Estimates, from a fitted model

# ML-estimated Debye temperature [K]; ML-estimated shear modulus [GPa]; ML-estimated bulk modulus [GPa]
DySbAsO is 238 31.7 71
Dy2S2Cl7 is 176 9.5 22
Mn2Sr2As6Se3O14 is 272 22.0 46
LaGaAl is 332 52 66
Tb3Os is 175 27.0 64
Tl₄Ir₃O₁₂ is 299 59 190
La₂CoTi₀.₄₅Ir₀.₅₅O₆ is 364 53 160
YAs0.6P0.4 is 372 58 80
Hf₀.₈Zr₀.₂ is 230 49.1 100
CaP₂ is 401 33.0 50
Cu₅S₄ is 280 24.5 80
ZnFe3Pt4 is 300 80 200
trigonal Mg₃Sb₁.₄₉₂₅Bi₀.₄₉₂₅Yb₀.₀₀₅S₀.₀₁ (P3̄m1, #164) is 205 14.8 41
Mn₀.₉₉Co₀.₀₁As₀.₉₆₈ is 287 36.3 35
GaV₆Au₆ is 274 62 180
TiMgAsN is 399 46.9 100
YbNi is 202 27.7 76
KBPO₄(OH) is 453 27.0 39
Pr₀.₃Sm₀.₁₆Eu₀.₀₄MnCu₀.₅O₃ is 511 83 190
ZrPt₂ is 248 65 200
Mg2MnZn2As2O2 is 298 40.9 76
V₀.₈₄Ta₀.₁₆ is 322 43.9 170
hexagonal Zr₅Al₀.₉₇Si₂.₀₃ (P6₃/mcm, #193) is 391 76 120
SrAl₀.₇₂Ga₀.₂₈Ge is 278 35.6 50
monoclinic AgLu(WO₄)₂ (C2/c, #15) is 290 39.6 130
AlFeNbO₀.₈₉F₀.₁₁ is 475 91 190
Tm₄TlNi is 195 30.1 63
hexagonal Nb₂.₆Mn₀.₄ (P6₃/mmc, #194) is 299 45.3 180
In₀.₉₆Mn₀.₀₄ is 138 11.0 43
ZrC8Cl4O2 is 199 6.0 12
Ga₃Co₂ is 415 72 150
CoH₅Pb₄O₉ is 227 20.6 45